These calculated values have been blurred a little, so none is exact

With approximate HSE06, we obtain for the first-neighbour pair formed by the Si monovacancy and one Hf atom in place of a host Si atom in alpha-quartz SiO2 [P3221] (remark: a lower state of Hf_Si–v_Si(+1) may be missing; Hf_Si–v_Si can rearrange into a lower defect) a thermodynamic +1/0 level above the valence band of 0.65 eV.